Estimates, from a fitted model

For each compound: ML-estimated band gap [eV]; ML-estimated Debye temperature θ_D [K]
Mg2Se3Sn is 1.77, 273
ScOI0.9Cl0.1 is 3.32, 248
GeBi3.76Pb0.24Te7 is 0.19, 155
ZnIn4P4Se is 1.47, 286
Ru0.2Nb1.8O5 is 2.43, 469
La0.25Gd0.75Ho3S6 is 2.13, 281
Ge3Rb2S8Zn is 3.23, 223
As2BaO8S is 5.20, 304
CaCd2Si0.04P1.96 is 1.61, 313
CsSnF2.94Br0.06 is 4.06, 160
I3SbTl is 1.59, 109
Li0.94Na0.06MgAsO4 is 5.70, 561
Sb2S0.44Se2.56 is 1.19, 180
CuGeNd3S7 is 2.44, 297
BaCu2Ge0.2Sn0.8Se4 is 1.60, 219
As3N5 (space group Imm2) is 2.55, 397